Surrogate-model predictions

ML-estimated HSE06 predicts that the Ga–Li complex (Ga_i–Li_i) in α-gallium nitride has an E_b for Ga_i⁺ + Li_i⁺ -> (Ga_i-Li_i)²⁺ (isolated defects minus complex) of -0.11 eV.
ML-predicted HSE06 gives Ti migration by the interstitial mechanism in SiC (F-43m) (3C, charge +2) a migration barrier of 2.66 eV.
ML-HSE06 gives B on Cd's site next to I on Te's site in zinc-blende CdTe (F-43m) (remark: shallow levels aren't counted) a charge-state transition level (2+/0) referenced to the VBM of 1.36 eV.
ML-HSE06 predicts that the Fe–Ni complex (Fe_i–Ni_i) in zinc-blende Si0.5Ge0.5 (ordered alloy) has an E_b for Fe_i⁺ + Ni_i⁰ -> (Fe_i-Ni_i)⁺ (isolated defects minus complex) of 0.25 eV.
ML-predicted HSE06 predicts that Fe on Ge's site next to Sc on Ge's site in α-quartz GeO2 (P3121) has an E_b for Fermi level at the host's own trapped hole's level (isolated defects minus complex) of 0.34 eV.
ML-HSE06 gives the Li–Na complex (Li_Mo–Na_Mo) in 2H-molybdenum disulfide an E_b for Li_Mo⁰ + Na_Mo⁻ + h⁺ -> (Li_Mo-Na_Mo)⁰ (isolated defects minus complex) of 1.98 eV.
ML-predicted HSE06 gives B on Si's site next to interstitial K in diamond cubic Si (Fd-3m) an E_b for Fermi energy at mid-gap (isolated defects minus complex) of 0.35 eV.
ML-HSE06 gives the vacancy–Be complex (V_P–Be_i) in zinc-blende indium phosphide (F-43m) an E_b for neutral pair from neutral constituents (isolated defects minus complex) of 2.12 eV.
ML-estimated HSE06 gives F migration by the interstitial mechanism in SrTiO3 (I4/mcm) (tetragonal, charge -1) a migration barrier of 1.04 eV.
ML-r2SCAN predicts that vanadium migration by the interstitial mechanism in ZnO (P63mc) (wurtzite, charge +4) has a migration barrier of 1.34 eV.
ML-estimated HSE06 gives the B–Sc complex (B_Y–Sc_Y) in cubic yttrium oxide an E_b for B_Y²⁻ + Sc_Y⁻ -> (B_Y-Sc_Y)³⁻ (isolated defects minus complex) of 0.11 eV.
surrogate HSE06 predicts that Ta migration by the interstitial mechanism in Ge (Fd-3m) (diamond-cubic, charge +1) has a migration barrier of 1.6 eV.
surrogate HSE06 gives Hf on B's site next to interstitial B in BN (F-43m) an E_b for Fermi energy at the conduction band edge (isolated defects minus complex) of 2.99 eV.
ML-estimated HSE06 predicts that the Nb–vacancy complex (Nb_Zr–V_O) in zircon (ZrSiO4) has an E_b for Nb_Zr⁺ + V_O²⁺ -> (Nb_Zr-V_O)³⁺ (isolated defects minus complex) of -0.33 eV.
ML-estimated HSE06 gives the B–Ta complex (B_Ti–Ta_Ti) in rutile (titanium dioxide) an E_b for B_Ti⁻ + Ta_Ti⁰ -> (B_Ti-Ta_Ti)⁻ (isolated defects minus complex) of 0.17 eV.
ML-estimated HSE06 gives the Ba–S complex (Ba_Zr–S_O) in monoclinic zirconia (P2_1/c) (remark: shallow levels aren't counted) a charge-state transition level (2+/0) referenced to the VBM of 2.09 eV.
ML-HSE06 gives the As–Te complex (As_Si–Te_O) in alpha-quartz silica (P3_221) an E_b for As_Si⁺ + Te_O⁰ -> (As_Si-Te_O)⁺ (isolated defects minus complex) of 1.39 eV.
ML-r2SCAN predicts that B_i diffusion in orthorhombic yttrium fluoride (-1 charge state) has a migration barrier of 0.99 eV.
ML-predicted HSE06 gives the Al–Cl complex (Al_Hf–Cl_i) in hafnon (hafnium silicate) an E_b for Al_Hf⁻ + Cl_i⁺ -> (Al_Hf-Cl_i)⁰ (isolated defects minus complex) of 1.56 eV.
ML-r2SCAN gives vacancy-assisted diffusion of substitutional Ti on Zn sites in zinc-blende ZnTe (-2 charge state) a migration barrier of 1.44 eV.
surrogate HSE06 gives the F–Li complex (F_O–Li_i) in θ-alumina (remark: shallow levels aren't counted) a charge-state transition level (2+/0) referenced to the VBM of 5.08 eV.
ML-estimated HSE06 predicts that the Li–N complex (Li_i–N_i) in monoclinic hafnium oxide (P2_1/c) has an E_b for neutral pair from neutral constituents (isolated defects minus complex) of 3.49 eV.
surrogate HSE06 gives vacancy-assisted diffusion of substitutional W on Al sites in zinc-blende aluminum arsenide (neutral) a migration barrier of 2.22 eV.
estimated HSE06 predicts that vacancy-assisted diffusion of substitutional Cl on O sites in hexagonal lanthanum oxide (+1 charge state) has a migration barrier of 2.68 eV.